# Predictions of a model fitted to DFT

the junction between LaxBi1−xScO3 (x = 0.5) and BaSnO3 (substrate: BaZrO3(001)) was studied in an ML model of a dielectric-dependent hybrid with spin–orbit coupling (remark: this method failed a lab check), where its conduction band offset ΔE_c (positive if lower in La0.5Bi0.5ScO3) equals -2.07 eV.
Within an ML model of a dielectric-dependent hybrid with spin–orbit coupling, the junction between β-Al0.75In0.5Ga0.75O3 and β-Al1.25In0.5Ga0.25O3 (substrate: β-Al0.5In0.25Ga1.25O3(−201)) (remark: this method failed a lab check) is found to have a conduction band offset ΔE_c (positive if lower in β-Al0.75In0.5Ga0.75O3) of 0.42 eV.
β-Ga2O3/β-Al0.75In0.5Ga0.75O3 on β-AlIn0.25Ga0.75O3(001) was studied in an ML model of a dielectric-dependent hybrid with spin–orbit coupling (remark: this method failed a lab check), where its conduction band offset ΔE_c (positive if lower in β-Ga2O3) equals 0.03 eV.
Within an ML model of a dielectric-dependent hybrid with spin–orbit coupling, β-Al1.25In0.25Ga0.5O3/β-Al0.75Ga1.25O3 on β-Al0.5In0.25Ga1.25O3(010) (remark: this method failed a lab check) is found to have a conduction band offset ΔE_c (positive if lower in β-Al1.25In0.25Ga0.5O3) of 0.02 eV.